Surrogate-model predictions

rhombohedral B6As(0001)/cubic HfO2(111); ML-r²SCAN+rVV10; work per unit area to separate the interface into two free surfaces: 2.23 J m-2
Ir(111)–TiSi2(111) (C54 type) interface; ML-r²SCAN+rVV10 (remark: this method has passed no lab check, and failed one on pairs that react); reversible work per unit area to separate the interface into two free surfaces: 4.18 J m-2